Estimates, from a fitted model

For each compound: ML-estimated direct bandgap [eV]; ML-estimated incompressibility [GPa]; ML-estimated formation enthalpy [eV/atom]; ML-estimated melting point [K]
Cd$_2$Hg$_2$SSe$_3$ | 0.95 53 -0.47 1209
Ga$_{1.77}$Fe$_{0.23}$O$_3$ | 4.03 200 -2.16 1769
Cl$_5$K$_6$Nb$_3$O$_8$ | 4.32 33 -2.47 1032
B$_9$H$_6$S$_2$ | 4.87 15 -0.20 611
ErNd$_{2.7}$Sm$_{0.3}$O$_6$ | 5.62 140 -3.76 2377
Sn$_{2.235}$Pt$_{0.745}$O$_4$ | 2.28 150 -1.67 1593
Sr2V0.1Cr0.9O4 | 1.54 120 -2.89 1948
BaN$_2$Ti | 1.85 100 -1.48 1951
Al$_2$NiTe$_4$ | 0.93 31 -0.50 1124
Cs0.7Na0.3S2 | 2.91 15 -0.83 697
Mn$_{0.9}$Fe$_{0.1}$O | 2.76 140 -1.95 1849
CsY2CuTe4 | 1.14 35 -1.36 1424
Cu$_2$H$_{12}$C$_5$NCl$_3$ | 3.22 14 -0.20 426
Gd$_2$SCl$_{3.5}$Br$_{0.5}$ | 4.32 46 -2.52 1135
AgF$_7$In$_2$ | 5.15 69 -2.38 996
Rb$_{0.94}$K$_{0.06}$AgSe$_4$ | 1.84 18 -0.42 720